Provenance: each value below was estimated by a machine-learned model emulating the named method, and none was calculated or measured. Some random noise has been added.

Note that the surrogate r2SCAN meta-GGA segregation energy for one Ta atom in an interstitial position located at the Si(001)/Zr<sub>5</sub>Te<sub>4</sub> boundary (remark: an idealized interface) is -2.83 eV.
Note that the surrogate r2SCAN meta-GGA dopant segregation energy for an interface between NiSi and Ge(111) containing the Al_Ge substitutional defect (remark: an idealized interface) is -0.7 eV.
For a single Fe interstitial at the boundary between Si(111) and a film of CuGa<sub>2</sub> (relaxed from COD 1524302) (remark: an idealized interface), we find the surrogate r2SCAN meta-GGA interface segregation energy (lowest-energy interface site minus semiconductor bulk site) to be about -1.1 eV.
The value we adopt for the surrogate r2SCAN meta-GGA interfacial dopant segregation energy of an interstitial Ta atom where Y<sub>5</sub>Ge<sub>3</sub> (Mn5Si3 type) meets Ge(111) (remark: an idealized interface) is about -3.6 eV.
For a system consisting of In at a site normally held by Si at the interface that SiGe(001) forms with Al (fcc) (remark: an idealized interface), the surrogate r2SCAN meta-GGA dopant segregation energy is about -0.54 eV.
With exchange and correlation described by surrogate r2SCAN meta-GGA, the segregation energy (energy change on moving the dopant from inside the semiconductor to its most stable interface site) for P at a site normally held by Si at the boundary between Si(111) and a film of HfRh<sub>3</sub> (remark: an idealized interface) is -0.23 eV.
[surrogate r2SCAN meta-GGA] The interfacial dopant segregation energy for substitutional Zn on the Si site at the interface between Rh (fcc) and SiGe(001) (remark: an idealized interface) is -0.9 eV.
Modelling C substituting for Si where PtZn meets SiGe(110) (remark: an idealized interface) with surrogate r2SCAN meta-GGA, one finds that the solute segregation energy (energy with the dopant at its preferred interface site less that with it in the semiconductor) is -0.65 eV.
Question: For Nb<sub>2</sub>Se on Si(001) with a single Sb atom replacing Si at the interface (remark: an idealized interface), what is the solute segregation energy (energy with the dopant at its preferred interface site less that with it in the semiconductor) in surrogate r2SCAN meta-GGA? Answer: about -0.9 eV.
[surrogate r2SCAN meta-GGA] The segregation energy (best interface site versus semiconductor bulk, negative values favour pile-up) for the TiAl<sub>2</sub>/Si(111) interface with the C_Si substitutional defect (remark: an idealized interface) is about -1.16 eV.
The surrogate r2SCAN meta-GGA value of the interface segregation energy for an extra Ta atom between lattice sites at the interface that Si(111) forms with Ta<sub>5</sub>Si<sub>3</sub> (remark: an idealized interface) is about -2.2 eV.
Result for interstitial C at the junction of Mo<sub>8</sub>P<sub>5</sub> and Ge(001) (remark: an idealized interface), surrogate r2SCAN meta-GGA level, solute segregation energy (energy with the dopant at its preferred interface site less that with it in the semiconductor): -2.74 eV.
For a single Cr interstitial at the plane of contact between Cd (hcp) and Si(111) (remark: an idealized interface), the surrogate r2SCAN meta-GGA best-site segregation energy is -0.44 eV.
Entry for interstitial Ta at an interface site in the BaSi (relaxed from COD 2311051)/Ge(111) stack (remark: an idealized interface): surrogate r2SCAN meta-GGA interfacial segregation energy (energy at the preferred interface site, taking the semiconductor interior as zero) = -3.45 eV.
The surrogate r2SCAN meta-GGA value of the energy of segregation (dopant at the optimal interface site minus dopant in the semiconductor) for an interface between Sr (fcc) and Si(110) containing substitutional Te on the Si site (remark: an idealized interface) is -4.91 eV.
The short answer is that the surrogate r2SCAN meta-GGA interfacial segregation energy (energy at the preferred interface site, taking the semiconductor interior as zero) for the Lu<sub>5</sub>Si<sub>3</sub>/Ge(001) interface with a substitutional Bi atom (remark: an idealized interface) is -1.4 eV.
The predicted interfacial segregation energy (energy at the preferred interface site, taking the semiconductor interior as zero) for the In_Ge substitutional defect at the junction of Re and Ge(001) (remark: an idealized interface), using surrogate r2SCAN meta-GGA, is -1.2 eV.
